Rough figures, taken from calculations and perturbed at random

diamond (carbon), tin-sulfur pair (Sn$_{C}$–S$_{C}$) / approximate hybrid DFT (HSE06) / binding energy of the complex for (S$_{C}$–Sn$_{C}$)$^{2+}$ from S$_{C}^{2+}$ + Sn$_{C}^{0}$ (positive if bound): -0.92 eV
bixbyite indium oxide [Ia$\bar{3}$, cubic], oxygen-hafnium pair (O$_{i}$–Hf$_{In}$) / approximate hybrid DFT (HSE06) / (2+/+) thermodynamic transition level above the valence band edge: 0.27 eV